Within ML-r2SCAN with HSE06 band edges, a WGe2/Ge (110) Schottky junction (remark: this method failed a lab check) is found to have a Schottky barrier Φ_n of 0.61 eV.

a Mg2Er/ZnTe (110) Schottky junction was studied in ML-r2SCAN with HSE06 band edges (remark: this method failed a lab check; 4f levels left out), where its Schottky barrier Φ_n equals 0.75 eV.

Within ML-r2SCAN with HSE06 band edges, VPt on SiGe(110) (remark: this method failed a lab check) is found to have a Schottky barrier Φ_n of 0.79 eV.

a MoIr3/β-Ga2O3 (-201) Schottky junction was studied in ML-r2SCAN with HSE06 band edges (remark: this method failed a lab check), where its Schottky barrier Φ_n equals 0.72 eV.

Within ML-r2SCAN with HSE06 band edges, a Lu3Si5/AlN (000-1) Schottky junction (remark: this method failed a lab check) is found to have a Schottky barrier Φ_n of 1.79 eV.

a Ni2In/CdS (0001) Schottky junction was studied in ML-r2SCAN with HSE06 band edges (remark: this method failed a lab check), where its Schottky barrier Φ_n equals 0.17 eV.

Within ML-r2SCAN with HSE06 band edges, a Ti2Ga/ZnSe (001) Schottky junction (remark: this method failed a lab check) is found to have a Schottky barrier Φ_n of 1.05 eV.

an IrO2/Si (110) Schottky junction, with Al segregated at the interface was studied in ML-r2SCAN with HSE06 band edges (remark: this method failed a lab check), where its Schottky barrier Φ_n equals 0.53 eV.

LaIr2 on ZnTe(001) was studied in ML-r2SCAN with HSE06 band edges (remark: this method failed a lab check), where its Schottky barrier Φ_n equals 0.82 eV.

Within ML-r2SCAN with HSE06 band edges, a ScAs/O-terminated diamond (001) Schottky junction (remark: this method failed a lab check) is found to have a Schottky barrier Φ_n of 3.50 eV.

Within ML-r2SCAN with HSE06 band edges, MgRh on O-terminated diamond(111) (remark: this method failed a lab check) is found to have a Schottky barrier Φ_n of 4.37 eV.

Within ML-r2SCAN with HSE06 band edges, a TiRh3/4H-SiC (000-1) Schottky junction (remark: this method failed a lab check) is found to have a Schottky barrier Φ_n of 1.34 eV.

a TiPt8/ZnO (000-1) Schottky junction was studied in ML-r2SCAN with HSE06 band edges (remark: this method failed a lab check), where its Schottky barrier Φ_n equals 0.30 eV.

Within ML-r2SCAN with HSE06 band edges, a Mo5Si3/InAlP2 (001) Schottky junction (remark: this method failed a lab check) is found to have a Schottky barrier Φ_n of 1.09 eV.

Within ML-r2SCAN with HSE06 band edges, an Y3Si5/3C-SiC (001) Schottky junction (remark: this method failed a lab check) is found to have a Schottky barrier Φ_n of 0.22 eV.

Within ML-r2SCAN with HSE06 band edges, an Ag/GaN (000-1) Schottky junction (remark: this method failed a lab check) is found to have a Schottky barrier Φ_n of 2.51 eV.